Read every value below as a machine-learned estimate of what the stated method would give, not as a calculation or measurement. Some random noise has been added.

Note that the ML-predicted HSE06 pairing energy (isolated neutral defects minus neutral pair, positive if bound) for SiGe, ordered as zinc blende (the real alloy is random) with substitutional Zn on the Si site sitting right next to one La atom in place of a host Si atom is 0.92 eV.
For the Cl_i defect with a single B interstitial as its nearest neighbour in θ-Al2O3, ML-predicted HSE06 gives the neutral complex binding energy as 5.8 eV.
As for a layer of Os(0001) on a substrate of ZrO2(101) (tetragonal zirconia structure) with 0.86 ML of P sandwiched between them (remark: not checked against measurements), the relaxed work of separation with ML-predicted r2SCAN comes out at 0.1 J/m2.
The predicted interfacial work of separation for Au(001) on ZrSiO4(101) (zircon structure) with H impurities at 1.1e15 cm⁻² trapped beneath the film (remark: not checked against measurements), using ML-predicted r2SCAN, is about 0.24 J/m².
As for the Cr(110)/SrF2(111) (fluorite structure) boundary decorated with C at an areal density of 4.3 nm^-2 (remark: not checked against measurements), the relaxed adhesion energy (work per area to split the interface, minimized over which surface keeps the impurity) with ML-predicted r2SCAN comes out at 0.3 J/m2.
For the segregation energy (negative when the best interface site is more stable than a site inside the semiconductor) for In on the Si sublattice at the interface between Cu (fcc) and Si(110) (remark: an idealized interface), the ML-predicted r2SCAN value is -1.1 eV.
